These notes report only estimates from a machine-learned model of what the named methods would give, not calculations or measurements. Some random noise has been added.

For the TiN(001)/Ta₂C(011̄2) (anti-CdI2 structure) junction incorporating boron impurities at 1.3e15 cm⁻² (remark: not checked against measurements), the ML-predicted r²SCAN relaxed separation work is 1.8 J m⁻².
As for the TiAl(101)/CaF₂(111) (fluorite structure) stack with manganese at an areal density of 5.9 nm^-2 between the layers (remark: this method failed a lab check: a work of adhesion's change between two substrates), the relaxed work of separation (cost per unit area of detaching the film, with the impurity on the more favourable face) with ML-predicted r2SCAN+rVV10 comes out at 0.72 J m⁻².
System: the complex formed by substitutional W and substitutional Zr (WSi–ZrSi) in diamond cubic elemental silicon; functional: ML-predicted HSE; binding energy (positive if they attract) (between neutral defects): 2.2 eV.
The ML-predicted HSE number for the binding energy Eb for neutral pair from neutral constituents (positive = bound) of Zr on Ge's site next to interstitial Zr in diamond-cubic Ge (Fd-3m) is 1.9 eV.
If you need the relaxed film-substrate work of separation for W(110) on CaO(110) (rock salt structure) with 6.2 atoms/nm² of manganese between them (remark: this method failed a lab check: a work of adhesion's change between two substrates), ML-predicted r2SCAN+rVV10 gives 3.2 J m⁻².
The entry for Sb on Zr's site next to interstitial vanadium in monoclinic ZrO2 (P21/c) records the ML-predicted HSE binding energy (neutral pair from neutral constituents, positive if bound) as 1.5 eV.
For the As_Ge-Ta_Ge complex in diamond-cubic Ge (Fd-3m), the pairing energy (> 0 is attractive) for neutral pair from neutral constituents expected from ML-predicted HSE is 1.0 eV.
According to ML-predicted r2SCAN+rVV10, the film-substrate work of separation (including relaxation, with the impurity remaining on the surface where it is more stable) for an interface holding 1.57 ML of oxygen between Bi(0001) and Sc-ended ScB₂(0001) (aluminium diboride structure) (remark: this method has passed no lab check, and failed one on pairs that react) equals 0.2 J m⁻².
With the ML-predicted HSE functional, the E$_{bind}$ (positive if bound) for neutral pair from neutral constituents for a Ru–Pd defect pair ($\mathrm{Ru_{Zn}}$–$\mathrm{Pd_{i}}$) in cubic ZnS works out to about 1.43 eV.
